Estimates for ideal, clean interfaces

Al(001) on YAlO3(100) (orthorhombic perovskite structure) / ML-predicted r2SCAN+rVV10 (remark: this method failed a lab check: a work of adhesion's change between two substrates) / interface separation energy: 1.36 J/m^2
Pm-3m SrTiO3(100) on P-6m2 GaSe(0001) / ML-predicted r2SCAN+rVV10 / work of separation per unit area: 0.35 J/m^2
I4$_{1}$/amd Sn(101) with a R$\bar{3}$m Sb(01$\bar{1}$5) overlayer / ML-predicted r2SCAN+rVV10 / work of separation per unit area: 0.79 J/m^2
Fddd RuAl$_{2}$(001) with an Imm2 SrSi$_{6}$N$_{8}$(010) overlayer / ML-predicted r2SCAN+rVV10 / work of separation per unit area: 2.32 J/m^2
P6$_{3}$/mmc TiSe(10$\bar{1}$0) with a Fm$\bar{3}$m Pd(100) overlayer / ML-predicted r2SCAN+rVV10 / work of separation per unit area: 2.67 J/m^2
Pnma NiGe(101) on Fm-3m Pt(110) / ML-predicted r2SCAN+rVV10 / work of separation per unit area: 4.05 J/m^2
R-3m LiRhO2(0001) on P-4m2 Si3Ge(112) [diamond structure (110)] / ML-predicted r2SCAN+rVV10 / work of separation per unit area: 0.56 J/m^2
Y(0001) on a ZrO$_{2}$(111) (baddeleyite structure) substrate / ML-predicted r2SCAN+rVV10 (remark: this method failed a lab check: a work of adhesion's change between two substrates) / interface separation energy: 1.93 J/m^2
Pnna GeAsSe(001) with a R$\bar{3}$ Mo$_{3}$Te$_{4}$(10$\bar{1}$1) overlayer / ML-predicted r2SCAN+rVV10 (remark: this method failed a lab check: work of separation) / work of separation per unit area: 0.34 J/m^2
Pm$\bar{3}$m ScAl$_{3}$(100) with a P6$_{3}$/mmc Ti(0001) overlayer / ML-predicted r2SCAN+rVV10 / work of separation per unit area: 3.86 J/m^2
R$\bar{3}$m CuInO$_{2}$(11$\bar{2}$0) with a P$\bar{6}$m2 WN(10$\bar{1}$0) overlayer / ML-predicted r2SCAN+rVV10 (remark: this method failed a lab check: work of separation) / work of separation per unit area: 1 J/m^2
P6$_{3}$/mmc MoTe$_{2}$(0001) with a Cmcm BaPd(111) overlayer / ML-predicted r2SCAN+rVV10 (remark: this method failed a lab check: work of separation) / work of separation per unit area: 0.76 J/m^2
Pt(111) on NbN(110) (rock salt structure) / ML-predicted r2SCAN+rVV10 (remark: this method has passed no lab check, and failed one on pairs that react) / interface separation energy: 4.32 J/m^2
P$\bar{3}$m1 ZrTe$_{2}$(0001) with a Pm$\bar{3}$m HfIr$_{3}$(111) overlayer / ML-predicted r2SCAN+rVV10 / work of separation per unit area: 1.33 J/m^2
Pm-3m HfIr3(100) on P4/mmm NbIr(101) / ML-predicted r2SCAN+rVV10 / work of separation per unit area: 5.65 J/m^2
I4/mcm Mo$_{5}$Si$_{3}$(101) with a Pnnm CrB$_{4}$(001) overlayer / ML-predicted r2SCAN+rVV10 / work of separation per unit area: 4.53 J/m^2